Estimates, from a fitted model

# ML-estimated highest Γ-point phonon frequency [cm⁻¹]
BaTbAgS3: 270
Ca₁₁N₁₀Ti₂: 720
Bi₁.₈₅Sb₀.₁₅Te₃: 140
Rb6Tl3Bi5F24: 430
Al₂CuLiTe₄: 360
BaGa₂N₂: 640
BiO₈RbW₂: 960
CaVCr3O8: 820
Zn0.81Ba0.19Fe2O4: 710
BiCSr₃: 400
Al₂O₇Sn₂: 890
CHgS₃: 1200
AlSe: 440
EuF₃Rb: 310
Br₁₂PbS₂: 430
Sr₀.₉Sc₀.₁GeO₃: 880
KAlSe3O8: 890
Gd2CoO6Cl: 790
Cr₂Ge₂La: 270
CsCuGe₂: 350
B₇BrFe₃O₁₃: 1300
NaNb(SiO3)3: 1200
CCaS₃: 1100
PbRb₂S₈Se₂: 450
CaCd₂N₂: 420
Mg₀.₆₅Ni₀.₃₅Fe₂O₄: 690
As₇Cu₄Nd₃O₂₆: 970
AsCoNNd: 600
La₁.₄₄Ti₀.₅₆O₂.₂₈N₀.₆₆: 760
H₆Rb₂Ti: 1800
LiEr₀.₉₄Nd₀.₀₆S₂: 330
Fe₃LaO₄P: 690